Approximate values: calculated results with some random noise added.

Density functional theory with approximate PBE0 puts the metastable transition level above valence band (+1/0) for interstitial O in HfZrO4 (Pc, an ordered alloy) at about 1.19 eV.
[approximate r²SCAN] The vacancy formation energy for vacancy-mediated Ga diffusion on the W sublattice in bcc W is about 3.58 eV.
In approximate r²SCAN, the upper bound on the migration barrier (in all three dimensions) associated with vacancy-mediated As diffusion on the Si sublattice in 4H-SiC (q=-2, unpaired electrons: 1) is about 4.1 eV.
Entry for MoSe2 on WSeTe: approximate r2SCAN+rVV10 with HSE06 band edges electron barrier from the lower sheet into the upper = about -0.7 eV.
The approximate r²SCAN data give the unrelaxed work of separation for a film of Ir$_{3}$Zn on amorphous HfSiO$_{4}$ (remark: a learned potential made the glass) as about 1.00 J/m².
For reference, the approximate r²SCAN segregation energy (from the interior of Si0.25Ge0.75) for the Ge/Si$_{0.25}$Ge$_{0.75}$(001) heterojunction with Cu incorporated interstitially at the interface (areal density 0.79 × 10¹⁴ cm⁻²) (remark: another sort of site lies lower; the alloy is an ordered stand-in) is about 0.06 eV.
With the approximate HSE06 functional, the segregation energy (from the interior of Ge) for an interstitial Cu atom at the GaAs-on-Ge(001) interface (areal density 1.55 × 10¹⁴ cm⁻²) (remark: another sort of site lies lower) works out to -0.2 eV.
The approximate r2SCAN+rVV10 with HSE06 band edges hole barrier for Im-3m Li(110) on C2/m Ga2O3(100) (remark: this method failed a lab check: a barrier's change between two metals on one substrate) is about 3.75 eV.
Within the approximate r²SCAN approximation, the upper bound on the migration barrier (in all three dimensions) for migration of the F interstitial in hexagonal La$_{2}$O$_{3}$ (q=-1) takes the value about 1.76 eV.
Evaluating the segregation energy at the deepest site for Ge-doped W at 400 K with approximate r²SCAN gives -1.79 eV.
Approximate r²SCAN | vacancy-mediated B diffusion on the Ga sublattice in zinc-blende GaP (q=-3) (remark: The lowest form's or the saddle's largest moves, in the smaller cell and then in HSE06, add up to over 0.8 Å, so HSE06's value is less sure) | migration barrier (in all three dimensions) | about 3.10 eV
Turning to a substitutional Al atom neighboring F at an interstitial site ($\mathrm{Al_{Si}}$–$\mathrm{F_{i}}$) in diamond cubic Si (Fd$\bar{3}$m), the approximate HSE06 binding energy (positive if they attract) (between neutral defects) amounts to 2.27 eV.
Result for Ti-site Ga neighboring Ti-site Mg ($\mathrm{Ga_{Ti}}$–$\mathrm{Mg_{Ti}}$) in rutile TiO$_{2}$ (P4$_{2}$/mnm) (remark: sensitive to the host's soft mode), approximate HSE06 level, binding energy (positive if they attract) (Fermi level at the host's own trapped electron's level): 0.14 eV.
As for Zn substituting for Ge or Si at the Si$_{0.5}$Ge$_{0.5}$/Si(111) heterointerface (areal density 1.95 × 10¹⁴ cm⁻²) (remark: the alloy is an ordered stand-in), the energy relative to the main interface site (in place of Ge, in the interior of Si0.5Ge0.5) with approximate r²SCAN comes out at 0.03 eV.
The approximate HSE06 value of the segregation energy (from the interior of GaN) for substitutional In on the Al or Ga site at the Al$_{0.25}$Ga$_{0.75}$N/GaN(0001) heterointerface (areal density 2.85 × 10¹⁴ cm⁻²) is about -0.08 eV.
